# A fitted model's guesses for known or invented materials

Crystal	Space group	Theory	Enthalpy of formation [eV atom⁻¹]
orthorhombic Ho<sub>2</sub>ZnS<sub>3</sub>O	Pnma	ML-DFT-r2SCAN	-2.39
BaAgCu2F8	I-4	ML-DFT-r2SCAN	-2.21
rhombohedral K<sub>2</sub>AgAsCl<sub>6</sub>	R-3	ML-r²SCAN+rVV10	-1.40
tetragonal V<sub>2</sub>Cr<sub>2</sub>SiB<sub>6</sub>	P4/mbm	ML-DFT-r2SCAN	-0.54